ML-HSE06 hybrid DFT predicts that a vacancy on the P sublattice (V_{P}) in Ag3 In3 P6 Sn2 in I-43m, no. 217 (remark: further charges may be stable) has a transition level above valence band (0/-1) of 0.22 eV.
ML-r2SCAN meta-GGA predicts that Ti and Cu on each other's sites in Ni2Ti2Cu in P-3m1 (charge: 0) has an energy to exchange two nearby atoms of 1.24 eV.
ML-r2SCAN meta-GGA gives C1 Cs2 Mg21 O38 Ta7 in P-62m, no. 189 a mean linear thermal expansion at 300 K of 9.8 ppm/K.
ML-r2SCAN meta-GGA predicts that Ba1 Ni2 Sb2 in C2/m, no. 12 has an estimated band gap of 0.00 eV.
ML-r2SCAN meta-GGA predicts that Al1 Li1 Mg3 S5(010) surface in P1, no. 1 has a surface energy of 0.57 J/m2.
ML-r2SCAN with HSE06 band edges gives a ScAl₃/F-terminated diamond(111) Schottky contact (remark: this method failed a lab check) an electron barrier of 0.49 eV.
ML-r2SCAN meta-GGA predicts that Rh₃Al on top of a-HfSiO₄ (remark: a learned potential made the glass) has a unrelaxed work of separation of 1.18 J/m².
ML-r2SCAN meta-GGA gives EuTc(PO4)2 in C2/m a formation energy of -2.51 eV/atom.
ML-r2SCAN meta-GGA predicts that amorphous Ni80Ga20 (remark: a learned potential made the glass; the modulus is about 15% above a fully relaxed glass's) has a Young's modulus of 116 GPa.
ML-r2SCAN+rVV10 with HSE06 band edges gives Zn(0001) on Y2Si2O7(111) (thortveitite structure) an electron barrier of 2.44 eV.
ML-r2SCAN+rVV10 gives the (101) surface of Cs2CaP2O7 in C2/c a surface energy of 0.54 J/m2.
ML-r2SCAN+rVV10 predicts that amorphous La₂O₃–SiO₂–Al₂O₃ (46.4 mol% La₂O₃, 40 mol% SiO₂, 13.6 mol% Al₂O₃) (remark: a learned potential made the glass) has a Young's modulus of 82 GPa.